Estimates, from a fitted model

# ML-estimated elastic constant C11 [GPa]; ML-estimated highest phonon frequency [wavenumbers]; ML-estimated indentation hardness [GPa]
As₂Ba₃CoO₉: 134 860 3.84
F₁₄K₂La₂Mn₃: 117 480 1.95
Tm2Al3Si5: 145 420 4.89
Li₆Rh₄Se₉: 105 310 2.07
La₂S₇ScTa: 105 420 3.13
P₅Y₃Zn₃: 146 350 5.2
CrHfV (Im-3m): 185 320 5.7
Rb₀.₆Na₀.₄CdH₃: 39.5 1500 1.58
K₄MgP₁₄Re₉: 191 490 7.8
Mg0.3Fe0.7O: 259 480 6.1
Re₀.₆Pt₀.₄ (P6₃/mmc): 579 190 6.8
rubidium silver bismuth chloride: 43.1 280 0.77
Nb₀.₉₇Sn₀.₀₃As₁.₄Se₀.₅: 233 300 7.5
Al₁₅ErW₃: 223 400 5.6
BaFMo (P4/nmm): 101 290 3.90
B₄Ru₄Yb: 375 740 14.4